formula & symmetry & case & theory & remark & result \\
\hline
(100)-oriented orthorhombic WMoSi surface & Fmmm & - & ML-RPBE & - & energy of adsorption of CO (GGA-RPBE) -1.76 eV \\
Ca3SnS4 & P4/mmm & - & ML-r2SCAN & - & CBM effective mass 0.176 mₑ \\
(100)-oriented tetragonal Co$_{2}$Ni$_{3}$Rh$_{4}$S$_{12}$ surface & P4$_{2}$nm & - & ML-PBEsol & - & surface formation energy 1.01 J/m2 \\
(111)-oriented monoclinic CsThMo$_{2}$O$_{8}$Cl surface & P2$_{1}$/c & from the bulk band edges & ML-r2SCAN & - & ionization potential (IP) 7.83 eV \\
orthorhombic Ga$_{8}$GeO$_{14}$ & Pmc2$_{1}$ & - & ML-r2SCAN & - & static dielectric constant κ 9.3 \\
cubic Mg$_{2}$HfPt & F$\bar{4}$3m & - & ML-r2SCAN, quasi-harmonic to first order & - & r2SCAN-calculated average linear thermal expansivity at T = 300 K 11.5 ppm/K \\
trigonal Nd$_{2}$O$_{2}$S(0001) on tetragonal BaO$_{2}$(001) & - & - & ML-r2SCAN+rVV10 & this method failed a lab check & ideal work of separation 0.64 J/m2 \\
MgSb2S4 & R-3m & - & ML-HSE06+D3 & - & estimated E$_{gap}$ 1.24 eV \\
amorphous Sr54Si33Ti13 oxynitride with 27% N & - & - & an ML model of a learned potential & - & specific mass 3.90 g/cm³ \\
tetragonal ordered Ta$_{2.5}$Nb$_{0.5}$Pt & P$\bar{4}$m2 & - & ML-r2SCAN & - & r2SCAN plasma frequency 2.93 eV \\
(001)-oriented tetragonal Cu$_{3}$LaS$_{4}$ surface & I$\bar{4}$2m & - & ML-r2SCAN & - & surface formation energy 0.44 J/m2 \\
Ba$_{3}$W–Al$_{2}$O$_{3}$ interface & - & - & ML-r2SCAN & a learned potential made the glass; this method failed a lab check & Φ$_{m}$,eff 3.27 eV \\
Sr9Cu2Mg4O14 & C2/m & Cu and Mg on each other's sites, charge: 0 & ML-r2SCAN & - & formation energy of a close antisite pair 1.48 eV \\
orthorhombic ordered Rb$_{0.5}$Li$_{1.5}$Se & Ama2 & - & ML-HSE06+D3 & - & estimated E$_{gap}$ 3.60 eV \\
LaGaO$_{3}$/BiLuO$_{3}$, coherently strained to (001)-oriented KTa$_{0.5}$Sb$_{0.5}$O$_{3}$ & - & - & an ML model of a dielectric-dependent hybrid + spin-orbit coupling & this method failed a lab check & E$_{c}$(BiLuO$_{3}$) - E$_{c}$(LaGaO$_{3}$) -0.80 eV \\
a-Sr$_{0.39}$Ga$_{0.31}$Zr$_{0.3}$O$_{x}$ & - & - & ML-r2SCAN & a learned potential made the glass & ε(0) 14.7 \\